formula; theory; remark; CBO (KTaO3 relative to PbHf0.75Ti0.25O3) [eV]
PbHf0.75Ti0.25O3/KTaO3 on PbSnO3(001); an ML model of a dielectric-dependent hybrid with spin–orbit coupling; this method failed a lab check; -0.5